Machine-learning estimates, not calculations

Formula & Method & Remark & Result \\
\hline
bcc Nb(110) on hexagonal Mg(10$\bar{1}$0) & surrogate r2SCAN+rVV10 & - & work of separation (WoS) 2.54 J m⁻² \\
cation-ordered rock-salt Li$_3$NbO$_4$(110) on cubic CsBr(110) & surrogate r2SCAN+rVV10 & - & work of separation (WoS) 0.46 J m⁻² \\
orthorhombic FeB(001) on hexagonal Sr(10$\bar{1}$1) & surrogate r2SCAN+rVV10 & - & work of separation (WoS) 1.78 J m⁻² \\
trigonal Ta$_2$C(10$\bar{1}$0) on fcc Co(111) & surrogate r2SCAN+rVV10 & - & work of separation (WoS) 5.21 J m⁻² \\
orthorhombic Cu$_3$Ge(100) on cubic PrB$_6$(111) & surrogate r2SCAN+rVV10 & - & work of separation (WoS) 1.71 J m⁻² \\
Pbcn CaNb2O6(100) on F-43m GaAs(110) & surrogate r2SCAN+rVV10 & - & work of separation (WoS) 0.42 J m⁻² \\
hexagonal ZnO(11$\bar{2}$0) on hexagonal K$_3$As(0001) & surrogate r2SCAN+rVV10 & - & work of separation (WoS) 0.9 J m⁻² \\
hexagonal CaIn$_2$P$_2$(0001) on cubic BaTe(100) & surrogate r2SCAN+rVV10 & - & work of separation (WoS) 0.77 J m⁻² \\
P-3m1 TiTe2(0001) on P4/mmm FePd(001) & surrogate r2SCAN+rVV10 & - & work of separation (WoS) 1.89 J m⁻² \\
RuO$_2$(101) (rutile structure) with a Cu(111) overlayer & surrogate r2SCAN+rVV10 & this method has passed no lab check, and failed one on pairs that react & interfacial cleavage energy 1.95 J m⁻² \\
Ni(001) on NbC(001) (rock salt structure) & surrogate r2SCAN+rVV10 & this method has passed no lab check, and failed one on pairs that react & interfacial cleavage energy 3.39 J m⁻² \\
I4/mmm In(101) on Im-3m Na(110) & surrogate r2SCAN+rVV10 & - & work of separation (WoS) 0.94 J m⁻² \\